Output of a DFT surrogate for real and hypothetical materials (not first-principles results)

the cubic Ta(111)/orthorhombic FeSe$_2$(010) interface, coincidence cell 3 was studied in ML-r2SCAN+rVV10 (remark: this method failed a lab check), where its work of separation equals 3.25 J/m².

Within ML-DFT (r2SCAN), the (111) face of Pd$_3$Bi$_3$Cu$_{19}$Fe$_3$Mn$_2$ (No. 123) is found to have a work function of 4.37 eV.

bilayer Nb2CuSe4 was studied in ML-r2SCAN+rVV10 (remark: this method failed a lab check), where its work of separation equals 0.402 J/m².

Ni$_2$Sc$_2$La (No. 139) was studied in ML-DFT (r2SCAN), where its formation energy equals -0.28 eV/atom.

Within ML-r2SCAN+rVV10, Ga and Sr on each other's sites in Sr2GaSbS5 (Cmc21) (charge: 0) is found to have an energy to exchange two nearby atoms of 2.35 eV.

amorphous As18Sb82 was studied in an ML model of a learned potential, where its density equals 5.76 g/cm³.

Within ML-DFT (r2SCAN), the (110) face of IrSnSe (No. 4) (from the bulk band edges) is found to have an ionization energy of 4.94 eV.

ScNaSe$_2$ (No. 1) was studied in ML-DFT (r2SCAN), where its electronic permittivity by r2SCAN equals 6.47.

Within ML-hybrid DFT (HSE06), CoFe$_2$Ti$_2$SrO$_8$ (No. 19) is found to have a predicted band gap of 2.15 eV.

AgErSrS$_3$ (No. 63) was studied in ML-DFT (r2SCAN), where its hole mass equals 0.95 m_e.

amorphous Ge62Ag12Te19Se7 was studied in ML-r2SCAN+rVV10 (remark: a learned potential made the glass), where its Young's modulus equals 51.2 GPa.

Within ML-DFT (r2SCAN), Ga$_{11}$AuBa$_{17}$ (No. 8) is found to have a bulk modulus of 19.3 GPa.

the Ga$_{0.5625}$In$_{0.4375}$P–Al$_{0.125}$In$_{0.875}$P heterointerface grown on MgSe(001) was studied in ML-HSE06 + spin-orbit coupling (remark: this method failed a lab check), where its hole barrier from the first layer into the second equals 0.21 eV.

PtNd2CoS5 (I4/mcm) was studied in ML-hybrid DFT (HSE06) (remark: 4f levels left out), where its predicted band gap equals 0.19 eV.

The (310) face of InSmTe$_3$ (No. 214) was studied in ML-r2SCAN+rVV10 (remark: 4f levels left out), where its ionization energy equals 5.38 eV.

Within ML-DFT (r2SCAN), BeZnS$_2$ (No. 23) is found to have a hole mass of 0.79 m_e.